Values estimated by a neural network for possibly hypothetical materials (not first-principles results):

At the ML-HSE06+D3 level, MgFeP₂S₆ (P-31c, #163) shows a formation energy from the elements of -0.67 eV per atom.